| formula | symmetry | functional | T_Debye [K] |
|---|---|---|---|
| SrAc3MgGe10 | No. 71 | ML-DFT-r2SCAN | 235 |
| Ti3Pd2Zn | No. 99 | ML-DFT-r2SCAN | 349 |